Estimates for ideal, clean interfaces

| Crystal | Functional | Work of separation [J/m²] |
|---|---|---|
| I4/mcm CoSn2(110) on R-3m PdCoO2(01-12) | estimated r2SCAN+rVV10 | 1.76 |